Estimates, from a fitted model

ML-estimated volume per atom [Å³]:
BaAg2F4, 16.8
NdSi2Ru3, 16.0
BaCd4Pd2, 22
F6 Li1 Rb2 V1, 14.3
CaSe4SiSr (space group P21/m), 27
B6 Ce2 Co21, 10.7
BaLiBSe3, 25
Eu0.99Sm0.01Ag0.95SeF, 19.9
In6 S22 Si3 Sn3 W2, 24
CuV2ZnO7, 12.4
Cu3 O10 Pr4, 12.2
KYHfS4, 26
Co1 Cs2 In2 Rb2 S6, 31
Cl1 Er1 O4 S1, 16.2
TlH2C6Br4N2O4, 17.7
Co8 Gd26 In9, 26
Nb0.7Mn0.3GeIr (space group Pnma), 15.2
H4 Mg1 Na2, 12.4
As2 F12 Se3 Te3, 19.3
Ca2 Eu1 O6 Sb1, 13.2
Cu1 Fe1 Rh1 S4 (space group Imma), 16.8
AuS0.4O0.6, 18.0
Eu1 Mo1 O4, 13.9
Cd1 Cs2 S2, 35